# ML estimates for materials that may not exist (not simulated directly)

| Compound | Space group | Method | Bulk modulus [GPa] |
|---|---|---|---|
| cubic Hf-Pd-In compound Hf$_6$PdIn | No. 200 | ML-r²SCAN | 120 |
| trigonal Ca$_3$P$_6$O$_6$N$_8$ | No. 147 | ML-r²SCAN | 103 |
| trigonal BiCd$_2$HoLaLi$_2$NAs$_2$ | No. 156 | ML-r²SCAN | 62 |
| GaSnGe7 | Fmm2 | ML-r²SCAN | 64 |